Neural-network predictions for materials that may not exist.

Q: What does ML-r2SCAN+rVV10 give for a-Hf0.55Nb0.26Si0.19O2.13 (remark: a learned potential made the glass)?
A: The Young's modulus is 105 GPa.

Task: estimate the ML-r2SCAN+rVV10 result for a-Se0.55Ge0.23Te0.22 (remark: a learned potential made the glass).
Answer: Young's modulus 15 GPa

Task: estimate the ML-r2SCAN+rVV10 result for a-Hf0.75Si0.25Ox (remark: a learned potential made the glass).
Answer: Young's modulus 124 GPa

Q: What does ML-r²SCAN give for amorphous Co85Nb12Y3 (remark: a learned potential made the glass; the modulus is about 15% above a fully relaxed glass's)?
A: The Young's modulus is 149 GPa.

Task: estimate the ML-r²SCAN result for amorphous Hf0.45Si0.22Ni0.17B0.16 alloy (remark: a learned potential made the glass; the modulus is about 15% above a fully relaxed glass's).
Answer: Young's modulus 153 GPa

Task: estimate the ML-r2SCAN+rVV10 result for amorphous silicon magnesium oxynitride (Si0.83Mg0.17O0.75N0.72) (remark: a learned potential made the glass).
Answer: Young's modulus 156 GPa

Q: What does ML-r2SCAN+rVV10 give for amorphous Hf50N44Ga6 oxide (remark: a learned potential made the glass)?
A: The Young's modulus is 90 GPa.

Task: estimate the ML-r2SCAN+rVV10 result for a-Se0.4Ga0.24Te0.2Si0.16 (remark: a learned potential made the glass).
Answer: Young's modulus 26 GPa

Task: estimate the ML-r2SCAN+rVV10 result for amorphous In0.89As0.08P0.03 alloy (remark: a learned potential made the glass).
Answer: Young's modulus 40 GPa

Task: estimate the ML-r2SCAN+rVV10 result for amorphous B43Fe30Si27 oxide (remark: a learned potential made the glass).
Answer: Young's modulus 47 GPa

Q: What does ML-r2SCAN+rVV10 give for amorphous aluminum silicon oxynitride (Al0.56Si0.44O1.57N0.1) (remark: a learned potential made the glass)?
A: The Young's modulus is 114 GPa.

Q: What does ML-r2SCAN+rVV10 give for a-Sn0.67In0.23Zr0.1O1.89 (remark: a learned potential made the glass)?
A: The Young's modulus is 125 GPa.

Task: estimate the ML-r2SCAN+rVV10 result for amorphous In79Ga10W6Sn5 oxide (remark: a learned potential made the glass).
Answer: Young's modulus 105 GPa

Q: What does ML-r2SCAN+rVV10 give for amorphous Si80H20 oxynitride with 5% N (remark: a learned potential made the glass)?
A: The Young's modulus is 68 GPa.

Q: What does ML-r2SCAN+rVV10 give for a-In0.75La0.25Ox (remark: a learned potential made the glass)?
A: The Young's modulus is 95 GPa.

Q: What does ML-r2SCAN+rVV10 give for a-Ge0.62As0.17Se0.17Te0.04 (remark: a learned potential made the glass)?
A: The Young's modulus is 51 GPa.

Task: estimate the ML-r2SCAN+rVV10 result for amorphous zirconium silicon oxynitride (Zr0.81Si0.19O0.8N0.8) (remark: a learned potential made the glass).
Answer: Young's modulus 148 GPa

Q: What does ML-r2SCAN+rVV10 give for amorphous Ge21Ga9Te42Se28 (remark: a learned potential made the glass)?
A: The Young's modulus is 21 GPa.

Task: estimate the ML-r2SCAN+rVV10 result for a-Ga0.51B0.43H0.06 (density 2.569 g/cm³) (remark: a learned potential made the glass).
Answer: Young's modulus 178 GPa

Q: What does ML-r2SCAN+rVV10 give for amorphous Ge45Si21P8Ti26 (remark: a learned potential made the glass)?
A: The Young's modulus is 105 GPa.

Task: estimate the ML-r2SCAN+rVV10 result for amorphous Si68N32 at 2.448 g/cm³ (remark: a learned potential made the glass).
Answer: Young's modulus 149 GPa

Task: estimate the ML-r2SCAN+rVV10 result for amorphous B49Al46Si5 oxide (remark: a learned potential made the glass).
Answer: Young's modulus 79 GPa

Task: estimate the ML-r2SCAN+rVV10 result for amorphous Au44B36Ti20 oxide (remark: a learned potential made the glass).
Answer: Young's modulus 56 GPa

Task: estimate the ML-r2SCAN+rVV10 result for a-Sn0.75B0.14Ti0.11O1.93 (remark: a learned potential made the glass).
Answer: Young's modulus 120 GPa